Rh (111) on Si-terminated X1 oxyorthosilicate-type La2SiO5 (010) was studied in ML-r2SCAN+rVV10 with HSE06 band edges, where its n-type Schottky barrier height equals 2.69 eV. V (110) on orthorhombic perovskite-type YAlO3 (010) was studied in ML-r2SCAN+rVV10 with HSE06 band edges, where its n-type Schottky barrier height equals 3.25 eV.